Estimated by a model fitted to DFT

{"compound": "alpha-quartz SiO2", "space_group": "P3221", "system": "Na on Si's site next to Y on Si's site", "method": "surrogate HSE", "remark": "shallow levels aren't counted", "(-2/-3) defect level above the top of the valence band [eV]": 4.74}
{"compound": "quartz-type GeO2", "system": "N substituting for O complexed with Te substituting for O", "method": "ML-estimated HSE", "remark": "shallow levels aren't counted", "(+2/+1) defect level above the top of the valence band [eV]": 1.59}
{"compound": "cubic In2O3", "system": "Cu substituting for In complexed with Ti substituting for In", "method": "ML-HSE", "remark": "shallow levels aren't counted", "(+1/0) defect level above the top of the valence band [eV]": 0.93}
{"compound": "diamond cubic Si", "space_group": "Fd-3m", "system": "substitutional vanadium impurity complexed with a F interstitial defect", "method": "estimated HSE", "remark": "shallow levels aren't counted", "(+2/+1) defect level above the top of the valence band [eV]": 0.19}
{"compound": "ZB InP", "system": "Be substituting for In complexed with a Cr interstitial defect", "method": "estimated HSE", "remark": "shallow levels aren't counted", "(+1/0) defect level above the top of the valence band [eV]": 0.8}
{"compound": "β-Si3N4", "system": "Fe interstitial defect complexed with an O interstitial defect", "method": "ML-HSE", "remark": "shallow levels aren't counted", "(+2/+1) defect level above the top of the valence band [eV]": 0.54}
{"compound": "cubic diamond (C)", "system": "substitutional S impurity complexed with a Co interstitial defect", "method": "estimated HSE", "remark": "shallow levels aren't counted", "(+1/0) defect level above the top of the valence band [eV]": 3.29}
{"compound": "monoclinic HfO2", "space_group": "P2_1/c", "system": "Li interstitial defect complexed with a N interstitial defect", "method": "ML-estimated HSE", "remark": "shallow levels aren't counted", "(0/-2) defect level above the top of the valence band [eV]": 3.43}
{"compound": "alpha-Al2O3", "system": "Ca substituting for Al complexed with Fe substituting for Al", "method": "ML-predicted HSE", "remark": "shallow levels aren't counted", "(+2/+1) defect level above the top of the valence band [eV]": 0.24}
{"compound": "4H-SiC", "space_group": "P6_3mc", "system": "Cu substituting for C complexed with a C vacancy defect", "method": "ML-estimated HSE", "remark": "shallow levels aren't counted", "(+1/0) defect level above the top of the valence band [eV]": 1.33}
{"compound": "Ge-I", "system": "substitutional S impurity complexed with a Cl interstitial defect", "method": "ML-predicted HSE", "remark": "shallow levels aren't counted", "(+1/0) defect level above the top of the valence band [eV]": 0.66}
{"compound": "CuAu-I ordered InGaAs2", "space_group": "P-4m2", "system": "Al on Ga's site next to a vacancy of Ga, an ordered alloy", "method": "surrogate HSE", "remark": "shallow levels aren't counted", "(-1/-2) defect level above the top of the valence band [eV]": 0.31}
{"compound": "zinc-blende SiGe", "space_group": "F-43m", "system": "Pt on Ge's site next to Sb on Si's site, an ordered alloy", "method": "estimated HSE", "remark": "shallow levels aren't counted", "(0/-1) defect level above the top of the valence band [eV]": 0.65}
{"compound": "anatase TiO2", "system": "C substituting for Ti complexed with antisite Ti on the O sublattice", "method": "ML-HSE", "remark": "shallow levels aren't counted", "(+1/0) defect level above the top of the valence band [eV]": 3.38}
{"compound": "beta-Ga2O3", "system": "C substituting for Ga complexed with Hf substituting for Ga", "method": "ML-HSE", "remark": "shallow levels aren't counted", "(+2/0) defect level above the top of the valence band [eV]": 4.02}
{"compound": "zincite (ZnO)", "system": "La substituting for Zn complexed with Nb substituting for Zn", "method": "ML-predicted HSE", "remark": "shallow levels aren't counted", "(+2/+1) defect level above the top of the valence band [eV]": 2.44}
{"compound": "indium gallium zinc oxide InGaZnO4", "space_group": "P2/m", "system": "B substituting for Ga complexed with Ca substituting for Zn, chemically ordered alloy", "method": "ML-HSE", "remark": "shallow levels aren't counted", "(+1/0) defect level above the top of the valence band [eV]": 0.43}
{"compound": "HfSiO4", "space_group": "I41/amd", "system": "Mg on Si's site next to Ta on Si's site", "method": "estimated HSE", "remark": "shallow levels aren't counted", "(-2/-3) defect level above the top of the valence band [eV]": 6.5}
{"compound": "cubic Y2O3", "space_group": "Ia-3", "system": "Li substituting for Y complexed with a H interstitial defect", "method": "ML-HSE", "remark": "shallow levels aren't counted", "(0/-1) defect level above the top of the valence band [eV]": 1.02}
{"compound": "zincblende GaAs", "system": "Cu substituting for Ga complexed with Sb substituting for Ga", "method": "ML-estimated HSE", "remark": "shallow levels aren't counted", "(+1/0) defect level above the top of the valence band [eV]": 0.06}
{"compound": "zincblende AlAs", "space_group": "F-43m", "system": "Ga substituting for As complexed with an As vacancy defect", "method": "ML-estimated HSE", "remark": "shallow levels aren't counted", "(+2/+1) defect level above the top of the valence band [eV]": 0.31}
{"compound": "wurtzite AlN", "system": "C interstitial defect complexed with a Ni interstitial defect", "method": "estimated HSE", "remark": "shallow levels aren't counted", "(+1/0) defect level above the top of the valence band [eV]": 2.51}
{"compound": "h-BN", "system": "Li substituting for B complexed with a H interstitial defect", "method": "ML-estimated HSE", "remark": "shallow levels aren't counted", "(0/-1) defect level above the top of the valence band [eV]": 1.38}
{"compound": "hexagonal La2O3", "space_group": "P-3m1", "system": "C substituting for O complexed with Se substituting for O", "method": "ML-predicted HSE", "remark": "shallow levels aren't counted", "(0/-1) defect level above the top of the valence band [eV]": 3.72}